Values estimated by a neural network for known or invented materials

ML-r2SCAN predicts that Cu₂Si (Cmmm) has a plasma frequency of 7.09 eV. ML-r2SCAN gives SnWV₆ (Pm3̄) a plasma frequency of 2.45 eV. ML-r2SCAN gives Pt₆NiSc (P4/mmm) a plasma frequency of 4.45 eV. ML-r2SCAN predicts that RuRhMnO₆ (P3̄1c) has a plasma frequency of 1.48 eV. ML-r2SCAN predicts that Sc3PtRh (Cmcm) has a plasma frequency of 3.55 eV. ML-r²SCAN+rVV10 gives Ca₆P₂NS₃ (C2/m) a plasma frequency of 1.65 eV. ML-r2SCAN gives RuNi₂S₄ (Imma) a plasma frequency of 2.41 eV. ML-r2SCAN predicts that MnPd14Sb (P4/mmm) has a plasma frequency of 3.98 eV. ML-r2SCAN gives Zn₁₅Fe₄V (P4/mmm) a plasma frequency of 3.54 eV. ML-r2SCAN predicts that AgGa2Pd9 (P4/mmm) has a plasma frequency of 4.63 eV. ML-r2SCAN gives In₆RuY (P4/mmm) a plasma frequency of 4.25 eV. ML-r2SCAN predicts that SrGe3In9 (P321) has a plasma frequency of 3.92 eV.